Estimated by a model fitted to DFT

baddeleyite-type HfO$_{2}$, complex of a sulfur-on-oxygen substitution and a beryllium-on-hafnium substitution; ML-predicted hybrid DFT (HSE06) (remark: shallow levels aren't counted); transition level (+4/+2) above E$_{v}$: 1.58 eV
3C-SiC (F-43m), Sr on C's site next to interstitial F; ML-estimated hybrid DFT (HSE06); pair binding energy (energy released on pairing) for neutral pair from neutral constituents: 3.06 eV